Machine-learning estimates, not calculations

FeB-type ZrGe (001)/orthorhombic ZrPtGe (001)
functional: ML-r²SCAN+rVV10
work of separation: 2.94 J/m²

ferroelectric orthorhombic ZrO₂ (110)/orthorhombic YAlO₃ (001)
functional: ML-r²SCAN+rVV10
work of separation: 2.43 J/m²

tetragonal CaHI (001)/tetragonal ZnSiAs₂ (100)
functional: ML-r²SCAN+rVV10
work of separation: 0.19 J/m²

orthorhombic Co₂Si (001)/hexagonal Tm (0001)
functional: ML-r²SCAN+rVV10
work of separation: 4.03 J/m²